Surrogate-model predictions

1. 4H-carborundum, complex formed by Ge at the Si position and Pt at the C position: ML-predicted HSE06 (remark: shallow levels aren't counted) (4+/3+) defect level below the bottom of the conduction band 3.09 eV